ML estimates for known or invented materials:

- film of Nb3In on amorphous SiO2: ML-r2SCAN (remark: a learned potential made the glass) work per unit area to separate the interface without relaxation 0.64 J/m²
- film of crystalline NiW on amorphous ZrO2: ML-r2SCAN (remark: a learned potential made the glass) work per unit area to separate the interface without relaxation 3.09 J/m²
- film of crystalline Mo3Ta on amorphous Al2O3: ML-r2SCAN (remark: a learned potential made the glass) work per unit area to separate the interface without relaxation 2.44 J/m²
- crystalline TiYC2 on amorphous HfO2 with 7 O/nm² between them: ML-r2SCAN (remark: a learned potential made the glass) work per unit area to separate the interface without relaxation 3.10 J/m²
- film of AuCr on amorphous Al2O3: ML-r2SCAN (remark: a learned potential made the glass) work per unit area to separate the interface without relaxation 1.04 J/m²
- film of Ti3Si on amorphous ZrO2, with 2 O/nm² at the interface: ML-r2SCAN (remark: a learned potential made the glass) work per unit area to separate the interface without relaxation 4.18 J/m²
- film of In3Ni on amorphous ZrO2, with 4.5 O/nm² at the interface: ML-r2SCAN (remark: a learned potential made the glass) work per unit area to separate the interface without relaxation 2.33 J/m²
- largely disordered PbTi on amorphous HfO2 with 7 O/nm² between them: ML-r2SCAN (remark: a learned potential made the glass) work per unit area to separate the interface without relaxation 3.55 J/m²